Estimated by a model fitted to DFT

zincblende gallium arsenide [No. 216], pair made of Ge incorporated on the Ga sublattice and a vacancy on the As sublattice | ML-HSE06 hybrid DFT | binding energy (positive if they attract) (Ge_Ga(+1) + v_As(-1) → Ge_Ga–v_As(0)): 0.74 eV
3C-silicon carbide [No. 216], interstitial Cr diffusion, net charge 0 | ML-HSE06 hybrid DFT | migration barrier: 3.12 eV
beta-silicon nitride [No. 176], pair made of Cd incorporated on the Si sublattice and a C interstitial defect | ML-predicted HSE06 hybrid DFT (remark: shallow levels aren't counted) | transition level above valence band (-2/-4): 4.83 eV
monoclinic HfO2 [P21/c], Fe on Hf's site next to Sr on Hf's site | ML-estimated HSE06 hybrid DFT | binding energy (positive if they attract) (Fe_Hf(-1) + Sr_Hf(-2) → Fe_Hf–Sr_Hf(-3)): -0.13 eV
wurtzite aluminum nitride, pair made of As incorporated on the N sublattice and Mg incorporated on the Al sublattice | ML-HSE06 hybrid DFT (remark: shallow levels aren't counted) | transition level above valence band (+2/+1): 1.03 eV
hexagonal lanthana, pair made of C incorporated on the La sublattice and Zn incorporated on the La sublattice | ML-predicted HSE06 hybrid DFT | binding energy (positive if they attract) (C_La(+4) + Zn_La(+1) → C_La–Zn_La(+5)): 0.52 eV
fcc aluminum [No. 225], vacancy-assisted diffusion of substitutional As on Al sites | ML-predicted r2SCAN meta-GGA | migration barrier: 0.88 eV
low quartz (silica), pair made of B incorporated on the Si sublattice and Ba incorporated on the Si sublattice | estimated HSE06 hybrid DFT (remark: shallow levels aren't counted) | transition level above valence band (0/-1): 2.44 eV